Estimates, from a fitted model

# ML-estimated lattice constant [Å]; ML-estimated formation enthalpy [eV/atom]
Ca2PbSn2 (space group P4/mbm), 8.18 -0.59
Mg1.95Li0.05Ge0.8Sn0.2 (space group Fm-3m), 6.92 -0.35
K3ErC2O8 (space group P-3m1), 6.117 -2.3
Ag3TeNO3 (space group R3c), 8.89 -0.22
PrFeSbO (space group P4/nmm), 4.122 -1.8
Gd2Si (space group I4/mmm), 4.702 -0.68
CoFe2Al (space group F-43m), 5.690 -0.25
Li4HgBN4 (space group P-43m), 5.790 -0.43
Sr2MnO2Cu1.5W0.1S1.9 (space group I4/mmm), 4.029 -1.9
TaTiSc2O7 (space group Fd-3m), 8.42 -3.5
KErTl2Cl6 (space group Fm-3m), 10.22 -1.9
BaSbAu0.98Pt0.02 (space group P63/mmc), 4.762 -0.9
H2Ir (space group I4/mmm), 3.550 0.10
LuAsZnO (space group P4/nmm), 3.875 -1.9
Y5Si1.5Ge1.5 (space group P63/mcm), 7.90 -0.9
YCo3Ge2 (space group P63/m), 5.605 -0.51